Throughout this document, values are a machine-learned model's estimates of what the named functional would produce, not calculations or measurements. Some random noise has been added.

Surrogate r2SCAN predicts the dopant segregation energy (positive if the dopant prefers the semiconductor interior to every interface site) for an interstitial Nb atom at the interface of Si(111) with an overlayer of Gd5Si3 (relaxed from COD 1533596) (remark: an idealized interface) to be -1.70 eV.
We consider a single Al interstitial at the boundary between SiGe(110) and a film of LaGe (remark: an idealized interface), for which the surrogate r2SCAN energy of segregation (dopant at the optimal interface site minus dopant in the semiconductor) is -2.8 eV.
Q: What is the surrogate r2SCAN dopant segregation energy (positive if the dopant prefers the semiconductor interior to every interface site) for substitutional B placed at the Au (fcc)-on-Ge(111) interface (remark: an idealized interface)? A: about -0.2 eV.
What does surrogate r2SCAN give for the interfacial segregation energy (energy at the preferred interface site, taking the semiconductor interior as zero) of a single Cl interstitial placed at the Zn-on-Si(111) interface (remark: an idealized interface)? -3.15 eV.
Result for interstitial S at the interface of Zr5Ge3 on Si(110) (remark: an idealized interface), surrogate r2SCAN level, dopant segregation energy (best interface site relative to the semiconductor interior, negative if the interface is preferred): -1.5 eV.
Our surrogate r2SCAN estimate of the minimum segregation energy (interface minus semiconductor interior, at the most favourable site) for one Ga atom in place of a host Ge atom at the plane of contact between LaRh2 and Ge(110) (remark: an idealized interface) is -0.3 eV.
Within the surrogate r2SCAN approximation, the segregation energy (energy change on moving the dopant from inside the semiconductor to its most stable interface site) for one B atom in an interstitial position at the plane of contact between Zr5Ge3 and Ge(110) (remark: an idealized interface) takes the value about -3.30 eV.
The surrogate r2SCAN prediction for the interfacial dopant segregation energy of the Bi_Si substitutional defect located at the Si(001)/CaGe boundary (remark: an idealized interface) is about -1.9 eV.
Evaluating the interface segregation energy (referenced to the dopant inside the semiconductor, negative if the best interface site attracts it) for an interstitial B atom at the Si(001) face beneath a layer of Ir (fcc) (remark: an idealized interface) with surrogate r2SCAN gives -3.9 eV.
At the surrogate r2SCAN level, the interface segregation energy for the Li interstitial sitting between the amorphous Zn0.7Zr0.3O1.3 film and the Si(001) surface (remark: an idealized interface; a learned potential made the glass) is -1.5 eV.
